Surrogate-model predictions

We ran ML-r2SCAN+rVV10 on an orthorhombic Pt3Ge2(001)/orthorhombic Cu3AsS4(010) junction (remark: this method failed a lab check: work of separation) and found that its ideal work of separation is 0.9 J m⁻².
We ran ML-r2SCAN+rVV10 on Pm-3m HoMg(100) on Fm-3m Ir(111) and found that its ideal work of separation is 4.4 J m⁻².
We ran ML-r2SCAN+rVV10 on a cubic Ir(110)/rhombohedral Ga2O3(01-12) junction (remark: this method failed a lab check: work of separation) and found that its ideal work of separation is 2.3 J m⁻².
When Pm-3n Nb3Au(100) on Pm-3m PdCu3(100) is calculated with ML-r2SCAN+rVV10, the ideal work of separation is 4.1 J m⁻².
We ran ML-r2SCAN+rVV10 on a cubic HoTe(100)/hexagonal Ta2AlC(0001) junction and found that its ideal work of separation is 2.3 J m⁻².
We ran ML-r2SCAN+rVV10 on a cubic Mg2Si(110)/cubic Mg2Ge(110) junction and found that its ideal work of separation is 2 J m⁻².
We ran ML-r2SCAN+rVV10 on a tetragonal PbF4(001)/cubic HfO2(111) junction and found that its ideal work of separation is 0.7 J m⁻².
When a body-centered cubic Ta(110)/rhombohedral Pd20Te7(01-12) junction is calculated with ML-r2SCAN+rVV10, the ideal work of separation is 4 J m⁻².
We ran ML-r2SCAN+rVV10 on an orthorhombic Ni3B(001)/orthorhombic Ba2ZnAs2(110) junction (remark: this method failed a lab check: work of separation) and found that its ideal work of separation is 1.6 J m⁻².
We ran ML-r2SCAN+rVV10 on a rutile-type IrO2(101)/ε-Ni3N(0001) junction and found that its ideal work of separation is 3.3 J m⁻².
When P-4m2 AlGaAs2(100) [zincblende (110)] on I-42d ZnSiAs2(110) is calculated with ML-r2SCAN+rVV10, the ideal work of separation is 1.9 J m⁻².
We ran ML-r2SCAN+rVV10 on Pnma Cr3C(010) on Cmce Ga(100) and found that its ideal work of separation is 3.9 J m⁻².
We ran ML-r2SCAN+rVV10 on a scheelite-type SrZnF4(001)/monoclinic La2Si2O7(011) junction and found that its ideal work of separation is 1.1 J m⁻².
We ran ML-r2SCAN+rVV10 on Au(001) on RuB2(210) (ruthenium diboride structure) (remark: this method has passed no lab check, and failed one on pairs that react) and found that its ideal work of separation is 2.7 J m⁻².
When I-42m Cu2CdGeTe4(110) on I-42d CuAlS2(101) is calculated with ML-r2SCAN+rVV10, the ideal work of separation is 0.6 J m⁻².
When a body-centered cubic Nb(110)/cubic SrCl2(110) junction is calculated with ML-r2SCAN+rVV10 (remark: this method failed a lab check: work of separation), the ideal work of separation is 0.7 J m⁻².
We ran ML-r2SCAN+rVV10 on the Mo2C(110)–Li(110) interface (remark: this method has passed no lab check, and failed one on pairs that react) and found that its ideal work of separation is 2.5 J m⁻².
When a rhombohedral PtTe(0001)/triclinic Fe3Al2Si3(001) junction is calculated with ML-r2SCAN+rVV10 (remark: this method failed a lab check: work of separation), the ideal work of separation is 1.3 J m⁻².
We ran ML-r2SCAN+rVV10 on I41/amd YSi2(001) on Pa-3 PtP2(100) (remark: this method failed a lab check: work of separation) and found that its ideal work of separation is 2.1 J m⁻².
We ran ML-r2SCAN+rVV10 on an orthorhombic GeSe(100)/rhombohedral RbYS2(10-14) junction and found that its ideal work of separation is 0.4 J m⁻².
We ran ML-r2SCAN+rVV10 on P4/mmm MnAl(001) on P42/nmc HfO2(001) (remark: this method failed a lab check: work of separation) and found that its ideal work of separation is 1.6 J m⁻².
When P63/mmc Nb2AlC(0001) on P-3m1 MgI2(0001) is calculated with ML-r2SCAN+rVV10 (remark: this method failed a lab check: work of separation), the ideal work of separation is 0.4 J m⁻².
When the MoN(10−11)–Fe(110) interface is calculated with ML-r2SCAN+rVV10 (remark: this method has passed no lab check, and failed one on pairs that react), the ideal work of separation is 4 J m⁻².
When a rhombohedral Ti8C5(0001)/rhombohedral RbDyO2(0001) junction is calculated with ML-r2SCAN+rVV10 (remark: this method failed a lab check: work of separation), the ideal work of separation is 0.5 J m⁻².
When the HfGeO4(112)–CoAl(110) interface is calculated with ML-r2SCAN+rVV10 (remark: this method failed a lab check: a work of adhesion's change between two substrates), the ideal work of separation is 2.2 J m⁻².
We ran ML-r2SCAN+rVV10 on a cubic V3Si(111)/β-Co(111) junction and found that its ideal work of separation is 4.4 J m⁻².
When Fm-3m Al(100) on P4/nmm ZrS(001) is calculated with ML-r2SCAN+rVV10, the ideal work of separation is 0.7 J m⁻².
When I4/m Zr5Te4(110) on Pm-3m SrTiO3(100) is calculated with ML-r2SCAN+rVV10 (remark: this method failed a lab check: work of separation), the ideal work of separation is 1.4 J m⁻².
When a WC-type ZrTe(10-10)/rhombohedral LaSb5O12(10-14) junction is calculated with ML-r2SCAN+rVV10 (remark: this method failed a lab check: work of separation), the ideal work of separation is 0.3 J m⁻².
When a monoclinic TaSe3(001)/orthorhombic Ge2ON2(110) junction is calculated with ML-r2SCAN+rVV10 (remark: this method failed a lab check: work of separation), the ideal work of separation is 0.5 J m⁻².
We ran ML-r2SCAN+rVV10 on P21/m TiS3(001) on R-3m NaInSe2(10-14) and found that its ideal work of separation is 0.3 J m⁻².
We ran ML-r2SCAN+rVV10 on an orthorhombic LiC(011)/cubic SrF2(111) junction and found that its ideal work of separation is 0.5 J m⁻².